a-Sr<sub>0.39</sub>Ge<sub>0.33</sub>W<sub>0.17</sub>Al<sub>0.11</sub>O<sub>1.725</sub> by ML-DFT-r2SCAN (remark: a learned potential made the glass) -> static dielectric constant 10.1
a-Al<sub>0.67</sub>Ga<sub>0.2</sub>Y<sub>0.13</sub>O<sub>1.5</sub> by ML-r2SCAN+rVV10 (remark: a learned potential made the glass) -> density 3.88 g/cm³
a-ZrO<sub>2</sub> with a RuTi overlayer, interfacial oxygen 2 nm⁻² by ML-DFT-r2SCAN (remark: a learned potential made the glass; this method failed a lab check) -> effective work function 3.90 eV
triclinic BiS<sub>3</sub>Sb in No. 2 by ML-DFT-r2SCAN -> shear modulus 9.3 GPa
trigonal Ge<sub>2</sub>Sb<sub>4</sub>Te<sub>3</sub> in No. 164 by ML-DFT-r2SCAN -> bulk modulus 26.7 GPa
tetragonal AgCu<sub>7</sub>In<sub>8</sub>Te<sub>16</sub> in No. 82 by ML-r2SCAN+rVV10 -> mean lattice thermal conductivity with one isotope of each element at 300 K by the Boltzmann equation in r2SCAN 4.3 W/(m K)
triclinic RbRu<sub>3</sub>S<sub>5</sub>Se<sub>5</sub>Te<sub>2</sub> in No. 1 by ML-DFT-HSE06 -> predicted band gap 0.40 eV
YbOs2Al10 in Cmcm by ML-DFT-r2SCAN -> plasma frequency 1.93 eV
monoclinic Ag<sub>5</sub>Ir<sub>4</sub>Mg<sub>12</sub>Zn<sub>5</sub> in No. 8 by ML-DFT-r2SCAN -> formation energy -0.24 eV per atom
Al0.6875Ga0.3125As/Si on Si0.875Ge0.125(001) by ML-HSE06 + spin-orbit coupling (remark: this method failed a lab check) -> hole barrier from the first layer into the second 0.10 eV
rhombohedral Cs<sub>2</sub>I<sub>6</sub>O<sub>18</sub>Sn in No. 148, interstitial hydrogen atom, growth conditions most conducive to defect formation by ML-r2SCAN with HSE06 band edges (remark: further charges may be stable) -> formation energy with Fermi level in mid gap 0.56 eV
film of CuAu(101) on tetragonal zirconia-type ZrO<sub>2</sub>(101) by ML-r2SCAN+rVV10 with HSE06 band edges -> electron barrier 1.83 eV